ML estimates for possibly hypothetical materials (not calculations):

When the (110) surface plane of Ba$_2$Be$_2$TeS$_3$ (Ibca, no. 73) is calculated with ML-r2SCAN meta-GGA, the E$_{ads}$(H) from r2SCAN is 1.08 eV.